Machine-learning estimates, not calculations

Compound	Space group	System	Functional	Result
o-hafnium dioxide	Pca21	H interstitial paired with substitutional P on the O site	ML-predicted HSE	binding energy (positive if they attract) (P_O(+5) + H_i(+1) → P_O–H_i(+6)) -0.34 eV
zincblende indium(III) phosphide	-	substitutional Si on the In site paired with substitutional Nb on the In site	ML-HSE	binding energy (positive if they attract) (Nb_In(+1) + Si_In(+1) → Nb_In–Si_In(+2)) -0.23 eV
silicon-I	-	Fe interstitial paired with substitutional Sn	ML-HSE	binding energy (positive if they attract) (Fermi level at mid-gap) 0.04 eV
germanium-I	-	Ni interstitial paired with substitutional Sn	surrogate HSE	binding energy (positive if they attract) (Fermi level at the conduction band's bottom) -0.03 eV